1. HfSiO4/crystalline TiMoC2 interface: ML-r²SCAN (remark: a learned potential made the glass; this method failed a lab check) effective metal work function 4.53 eV
2. ZrO2/crystalline IrW interface: ML-r²SCAN (remark: a learned potential made the glass; this method failed a lab check) effective metal work function 4.37 eV
3. ZrO2/crystalline Ta3ZrC4 interface: ML-r²SCAN (remark: a learned potential made the glass; this method failed a lab check) effective metal work function 3.86 eV
4. CrBa on amorphous SiO2: ML-r²SCAN (remark: a learned potential made the glass; this method failed a lab check) effective metal work function 2.87 eV